Values estimated by a neural network for materials that may not exist

Task: estimate the ML-r2SCAN with HSE06 band edges result for a FeAl/AlGaN2(0001) stack (remark: this method failed a lab check).
Answer: electron barrier 1.4 eV

Q: What does ML-r2SCAN with HSE06 band edges give for a Hf2Si/GaP(100) stack (remark: this method failed a lab check)?
A: The electron barrier is 1.0 eV.

Task: estimate the ML-r2SCAN with HSE06 band edges result for a VPd3/Si(100) stack, with Pd segregation (remark: this method failed a lab check).
Answer: electron barrier 0.7 eV

Task: estimate the ML-r2SCAN with HSE06 band edges result for a NbIr3/AlN(0001) stack (remark: this method failed a lab check).
Answer: electron barrier 3.4 eV

Q: What does ML-r2SCAN with HSE06 band edges give for a PdSi/4H-SiC(0001) stack (remark: this method failed a lab check)?
A: The electron barrier is 1.7 eV.

Q: What does ML-r2SCAN with HSE06 band edges give for a Hf3Si2/AlGaN2(0001) stack (remark: this method failed a lab check)?
A: The electron barrier is 0.8 eV.

Task: estimate the ML-r2SCAN with HSE06 band edges result for a Cu3Se2/Si(110) stack (remark: this method failed a lab check).
Answer: electron barrier 0.5 eV

Task: estimate the ML-r2SCAN with HSE06 band edges result for a Cr/3C-SiC(100) stack (remark: this method failed a lab check).
Answer: electron barrier 0.4 eV

Task: estimate the ML-r2SCAN with HSE06 band edges result for a C49-TiSi2/AlGaN2(000-1) stack (remark: this method failed a lab check).
Answer: electron barrier 1.6 eV

Task: estimate the ML-r2SCAN with HSE06 band edges result for Ti2Ga on O-terminated diamond(110) (remark: this method failed a lab check).
Answer: electron barrier 2.9 eV

Task: estimate the ML-r2SCAN with HSE06 band edges result for a Ca5Ag3/AlP(001) stack (remark: this method failed a lab check).
Answer: electron barrier 0.2 eV

Q: What does ML-r2SCAN with HSE06 band edges give for ZrPd3 on 6H-SiC(0001) (remark: this method failed a lab check)?
A: The electron barrier is 1.3 eV.

Task: estimate the ML-r2SCAN with HSE06 band edges result for NbZn3 on β-Ga2O3(100) (remark: this method failed a lab check).
Answer: electron barrier 0.5 eV

Q: What does ML-r2SCAN with HSE06 band edges give for a MoIr/AlSb(110) stack (remark: this method failed a lab check)?
A: The electron barrier is 0.9 eV.

Task: estimate the ML-r2SCAN with HSE06 band edges result for a ZrSi/ZnO(000-1) stack (remark: this method failed a lab check).
Answer: electron barrier 0.1 eV

Q: What does ML-r2SCAN with HSE06 band edges give for a Ta5B6/GaN(0001) stack (remark: this method failed a lab check)?
A: The electron barrier is 1.2 eV.

Task: estimate the ML-r2SCAN with HSE06 band edges result for a NbGa3/Si(111) stack, with Mg segregation (remark: this method failed a lab check).
Answer: electron barrier 0.5 eV

Task: estimate the ML-r2SCAN with HSE06 band edges result for a W5Si3/Si(111) stack, with Y segregation (remark: this method failed a lab check).
Answer: electron barrier 0.3 eV

Task: estimate the ML-r2SCAN with HSE06 band edges result for a MoNi4/diamond(111) stack (remark: this method failed a lab check).
Answer: electron barrier 4.3 eV

Q: What does ML-r2SCAN with HSE06 band edges give for TaIr3 on AlSb(001) (remark: this method failed a lab check)?
A: The electron barrier is 1.1 eV.

Q: What does ML-r2SCAN with HSE06 band edges give for Zr3In on AlGaN2(000-1) (remark: this method failed a lab check)?
A: The electron barrier is 0.8 eV.

Task: estimate the ML-r2SCAN with HSE06 band edges result for a GdSi/AlGaN2(000-1) stack (remark: this method failed a lab check; 4f levels left out).
Answer: electron barrier 1.8 eV

Task: estimate the ML-r2SCAN with HSE06 band edges result for an YCu2/Cd2SeTe(110) stack (remark: this method failed a lab check).
Answer: electron barrier -0.3 eV

Task: estimate the ML-r2SCAN with HSE06 band edges result for a W2B/AlAs(110) stack (remark: this method failed a lab check).
Answer: electron barrier 0.7 eV